A fitted model's guesses for possibly hypothetical materials.

When NaLiMgTe2 (P3m1) is calculated with ML-r2SCAN with spin–orbit coupling, the conduction spin splitting is 0 meV. We ran ML-r2SCAN with spin–orbit coupling on monoclinic Na5TlCl6 (No. 12) and found that its conduction spin splitting is 0 meV. When rhombohedral K3Tl3PdO8 (No. 166) is calculated with ML-r2SCAN with spin–orbit coupling, the conduction spin splitting is 0 meV. We ran ML-r2SCAN with spin–orbit coupling on tetragonal Be2AlNbN4 (No. 111) and found that its conduction spin splitting is 0 meV. We ran ML-r2SCAN with spin–orbit coupling on monoclinic LiTiVO5 (No. 15) and found that its conduction spin splitting is 0 meV. We ran ML-r2SCAN with spin–orbit coupling on Cs2MgGa2Te2O8 (C2) and found that its conduction spin splitting is 11 meV. We ran ML-r2SCAN with spin–orbit coupling on monoclinic CsRbNa2Sb2O5 (No. 8) and found that its conduction spin splitting is 10 meV. We ran ML-r2SCAN with spin–orbit coupling on Sn11H7P (P21) and found that its conduction spin splitting is 7 meV. When monoclinic K3Pb2PaS6 (No. 12) is calculated with ML-r2SCAN with spin–orbit coupling, the conduction spin splitting is 0 meV. When tetragonal CuGa2SbSe2 (No. 119) is calculated with ML-r2SCAN with spin–orbit coupling, the conduction spin splitting is 1 meV. When tetragonal ordered ZnSi0.375Sn0.125Ge0.5P2 (No. 121) is calculated with ML-r2SCAN with spin–orbit coupling, the conduction spin splitting is 0 meV. When monoclinic Cs2ZnCeSe4 (No. 10) is calculated with ML-r2SCAN with spin–orbit coupling, the conduction spin splitting is 0 meV. We ran ML-r2SCAN with spin–orbit coupling on trigonal Ca2(OH)2FI (No. 156) and found that its conduction spin splitting is 0 meV. We ran ML-r2SCAN with spin–orbit coupling on monoclinic Na4LaY3Te8 (No. 14) and found that its conduction spin splitting is 0 meV. We ran ML-r2SCAN with spin–orbit coupling on monoclinic InBa2(OH)7 (No. 6) and found that its conduction spin splitting is 0 meV. When CsNH2SeO3 (P21/m) is calculated with ML-r2SCAN with spin–orbit coupling, the conduction spin splitting is 0 meV. We ran ML-r2SCAN with spin–orbit coupling on monoclinic Na5CuCl6 (No. 12) and found that its conduction spin splitting is 0 meV. We ran ML-r2SCAN with spin–orbit coupling on monoclinic KHCa3Se2 (No. 14) and found that its conduction spin splitting is 0 meV. When orthorhombic AgGa2ScS5 (No. 36) is calculated with ML-r2SCAN with spin–orbit coupling, the conduction spin splitting is 0 meV. When monoclinic KLiPbO3 (No. 11) is calculated with ML-r2SCAN with spin–orbit coupling, the conduction spin splitting is 0 meV. When monoclinic C7H7AsO6Zn (No. 15) is calculated with ML-r2SCAN with spin–orbit coupling, the conduction spin splitting is 0 meV. We ran ML-r2SCAN with spin–orbit coupling on triclinic C19H14N2O4 (No. 2) and found that its conduction spin splitting is 0 meV. We ran ML-r2SCAN with spin–orbit coupling on orthorhombic CsEr2Cu3S5 (No. 63) and found that its conduction spin splitting is 0 meV. When monoclinic LiKRbPO3 (No. 5) is calculated with ML-r2SCAN with spin–orbit coupling, the conduction spin splitting is 0 meV.